Estimated by a model fitted to DFT

Calculations on the Vac<sub>Ga</sub>–Mg<sub>Ga</sub> complex in CuAu-I ordered InGaAs<sub>2</sub> [P-4m2] (ordered arrangement of the alloy atoms) with estimated HSE06 (remark: shallow levels aren't counted) yield an E(-/2-) - E<sub>VBM</sub> of 0.24 eV.